Estimated by a model fitted to DFT

LaGa₂ (101̄2) [P6/mmm]/Gd₂BiO₂ (001) [I4/mmm] | ML-r2SCAN+rVV10 | work of separation 2.18 J/m²
iron (110) [Im3̄m]/YGe (001) [Cmcm] | ML-r2SCAN+rVV10 | work of separation 2.64 J/m²
P-6m2 NbN(10-10) on Pm-3m ZrRh3(111) | ML-r2SCAN+rVV10 | work of separation 2.97 J/m²
SmRh (110) [Pm3̄m]/ZrW₂ (110) [Fd3̄m] | ML-r2SCAN+rVV10 | work of separation 3.9 J/m²
Im-3m Na(111) on P63/mmc Zr(0001) | ML-r2SCAN+rVV10 | work of separation 1.21 J/m²
Fm-3m Ni(110) on P63mc CdSe(11-20) | ML-r2SCAN+rVV10 (remark: this method failed a lab check: work of separation) | work of separation 1.95 J/m²
LaRh (111) [Cmcm]/silver (110) [Fm3̄m] | ML-r2SCAN+rVV10 | work of separation 1.95 J/m²
neodymium (0001) [P6₃/mmc]/hafnium nitride (100) [Fm3̄m] | ML-r2SCAN+rVV10 | work of separation 1.89 J/m²
scandium monogermanide (111) [Cmcm]/YCu₅ (101̄0) [P6/mmm] | ML-r2SCAN+rVV10 | work of separation 2.28 J/m²
BaNbO₃ (100) [Pm3̄m]/HgIn (101̄4) [R3̄m] | ML-r2SCAN+rVV10 | work of separation 1.07 J/m²
Zr₅Te₆ (112̄0) [P3̄m1]/strontium zirconate (110) [Pm3̄m] | ML-r2SCAN+rVV10 (remark: this method failed a lab check: work of separation) | work of separation 1.67 J/m²
P-4m2 Si3Ge(110) [diamond structure (100)] on P213 ZrOS(100) | ML-r2SCAN+rVV10 | work of separation 2.11 J/m²
copper gallium oxide (011̄2) [R3̄m]/silver gallium selenide (101) [I4̄2d] | ML-r2SCAN+rVV10 | work of separation 0.87 J/m²
P42/mnm TaO2(101) on P41212 SiO2(101) | ML-r2SCAN+rVV10 (remark: this method failed a lab check: work of separation) | work of separation 2.75 J/m²
neodymium monotelluride (100) [Fm3̄m]/strontium sulfide (100) [Fm3̄m] | ML-r2SCAN+rVV10 (remark: this method failed a lab check: work of separation) | work of separation 0.88 J/m²
tantalum nitride (112̄0) [P6̄2m]/TiRu (110) [Pm3̄m] | ML-r2SCAN+rVV10 | work of separation 3.9 J/m²
TiRu (110) [Pm3̄m]/La₂GeI₂ (0001) [R3̄m] | ML-r2SCAN+rVV10 (remark: this method failed a lab check: work of separation) | work of separation 0.77 J/m²
palladium diantimonide (100) [Pa3̄]/BaPd (010) [Cmcm] | ML-r2SCAN+rVV10 | work of separation 1.72 J/m²
MnGa (001) [P4/mmm]/platinum monogermanide (001) [Pnma] | ML-r2SCAN+rVV10 | work of separation 2.94 J/m²
manganese telluride (0001) [P6₃/mmc]/Ge₄As₂Te₇ (0001) [R3̄m] | ML-r2SCAN+rVV10 | work of separation 0.35 J/m²
Pnnm RuAs2(101) on F-43m ScNiBi(100) | ML-r2SCAN+rVV10 | work of separation 2.48 J/m²
discandium carbide (0001) [P3̄m1]/BaCu₂O₂ (001) [I4₁/amd] | ML-r2SCAN+rVV10 (remark: this method failed a lab check: work of separation) | work of separation 2.51 J/m²
PrCuS₂ (001) [P2₁/c]/copper antimony disulfide (001) [Pnma] | ML-r2SCAN+rVV10 | work of separation 0.5 J/m²
ruthenium dioxide (100) [P4₂/mnm]/ZrRh₃ (110) [Pm3̄m] | ML-r2SCAN+rVV10 | work of separation 3.37 J/m²